Values estimated by a neural network for real and hypothetical materials:

ML-r2SCAN run on Sr2Ca6CoNi2S11 in P42/mmc, temperature: 300 finished: isotopically pure average lattice thermal conductivity at 300 K (r2SCAN, BTE) = 2.3 W/(m·K)
ML-r2SCAN run on NaSn2F9 in P-3c1, at 300 K finished: monoisotopic lattice thermal conductivity = 1.4 W/(m·K)
ML-r²SCAN+rVV10 run on LiTl2CuSe4 in I-4, at 300 K finished: monoisotopic lattice thermal conductivity = 3.0 W/(m·K)
ML-r2SCAN run on InHfPSe6 in #11, 300 K finished: monoisotopic lattice thermal conductivity = 0.9 W/(m·K)
ML-r2SCAN run on CaCdO2 in #12 finished: isotopically pure average lattice thermal conductivity at 300 K (r2SCAN, BTE) = 9 W/(m·K)
ML-r²SCAN+rVV10 run on Bi2MnTiO6 in #3 finished: isotopically pure average lattice thermal conductivity at 300 K (r2SCAN, BTE) = 2.2 W/(m·K)
ML-r²SCAN+rVV10 run on MgIr2S4 in #227, temperature: 300 finished: isotopically pure average lattice thermal conductivity at 300 K (r2SCAN, BTE) = 28 W/(m·K)
ML-r²SCAN+rVV10 run on Ga5GeAs3S in #1 finished: isotopically pure average lattice thermal conductivity at 300 K (r2SCAN, BTE) = 17 W/(m·K)
ML-r2SCAN run on In3O4F in #9, 300 K finished: monoisotopic lattice thermal conductivity = 5 W/(m·K)
ML-r²SCAN+rVV10 run on Na2CaPu2Se3S2 in #146 finished: isotopically pure average lattice thermal conductivity at 300 K (r2SCAN, BTE) = 2.5 W/(m·K)
ML-r²SCAN+rVV10 run on ordered Ba0.5Sr1.5Bi2Te3.75Se1.25 in #13, 300 K finished: monoisotopic lattice thermal conductivity = 0.8 W/(m·K)
ML-r²SCAN+rVV10 run on K2NaMgBr5 in #36, 300 K finished: monoisotopic lattice thermal conductivity = 0.5 W/(m·K)
ML-r2SCAN run on MgAsPO6 in #188, temperature: 300 finished: isotopically pure average lattice thermal conductivity at 300 K (r2SCAN, BTE) = 24 W/(m·K)
ML-r2SCAN run on NaH in Fm-3m, at 300 K finished: monoisotopic lattice thermal conductivity = 15 W/(m·K)
ML-r2SCAN run on Cs2NiP2 in #13, 300 K finished: monoisotopic lattice thermal conductivity = 0.9 W/(m·K)
ML-r2SCAN run on MgV4CuAgO12 in #2, 300 K finished: monoisotopic lattice thermal conductivity = 1.8 W/(m·K)
ML-r2SCAN run on barium orthosilicate in #62 finished: isotopically pure average lattice thermal conductivity at 300 K (r2SCAN, BTE) = 1.2 W/(m·K)
ML-r2SCAN run on AgAlO(WO4) in #2, 300 K finished: monoisotopic lattice thermal conductivity = 2.0 W/(m·K)
ML-r²SCAN+U+rVV10 run on NaMnI3 in #62, 300 K finished: monoisotopic lattice thermal conductivity = 0.7 W/(m·K)
ML-r2SCAN run on Si2Sn3Ge6 in #227, 300 K finished: monoisotopic lattice thermal conductivity = 20 W/(m·K)
ML-r2SCAN run on Ca3AsP in #14 finished: isotopically pure average lattice thermal conductivity at 300 K (r2SCAN, BTE) = 2.0 W/(m·K)
ML-r²SCAN+rVV10 run on Ba9Sr3Se2S4O6 in P-1, at 300 K finished: monoisotopic lattice thermal conductivity = 1.7 W/(m·K)
ML-r2SCAN run on ZrAuAl in #216 finished: isotopically pure average lattice thermal conductivity at 300 K (r2SCAN, BTE) = 23 W/(m·K)
ML-r²SCAN+rVV10 run on NaCo2Se2 in R3, at 300 K finished: monoisotopic lattice thermal conductivity = 1.6 W/(m·K)